Values estimated by a neural network for possibly hypothetical materials (not first-principles results):

We ran ML-r²SCAN+rVV10 on CuPd(110) on Si3N4(0001) (β-silicon nitride structure) (remark: this method failed a lab check) and found that its work of interfacial separation per unit area is 2.05 J/m2. When the Ta(110)/Bi2O3(−101) (bismite structure) interface is calculated with ML-r²SCAN+rVV10 (remark: this method failed a lab check), the work of interfacial separation per unit area is 3.48 J/m2. We ran ML-r²SCAN+rVV10 on the Ir(111)/Ca-ended CaSnO3(010) (orthorhombic perovskite structure) interface (remark: this method failed a lab check) and found that its work of interfacial separation per unit area is 1.13 J/m2. When Al(111) on Sb2O3(100) (valentinite structure) is calculated with ML-r²SCAN+rVV10 (remark: this method failed a lab check), the work of interfacial separation per unit area is 0.30 J/m2. We ran ML-r²SCAN+rVV10 on the Mo(110)/BaO-ended BaTiO3(001) (cubic perovskite structure) interface (remark: this method failed a lab check) and found that its work of interfacial separation per unit area is 0.81 J/m2. When the Ca(001)/ThO2(110) (fluorite structure) interface is calculated with ML-r²SCAN+rVV10 (remark: this method failed a lab check), the work of interfacial separation per unit area is 1.17 J/m2. We ran ML-r²SCAN+rVV10 on the W(110)/LiGaO2(010) (β-NaFeO2 structure) interface (remark: this method failed a lab check) and found that its work of interfacial separation per unit area is 2.16 J/m2. When NiAl(110) on TiSi2(010) (C49 structure) is calculated with ML-r²SCAN+rVV10 (remark: this method failed a lab check), the work of interfacial separation per unit area is 2.85 J/m2.